ML-r²SCAN+rVV10 predicts that Pb2IBrF2 [#99] has an energy separation to the next conduction band of 1.3 eV.